V in the Al matrix (T = 800 K) by ML-r²SCAN => free energy of grain boundary segregation -0.22 eV
CaK5H7 [Cmcm] by ML-r²SCAN => valence-band hole effective mass 5.0 m₀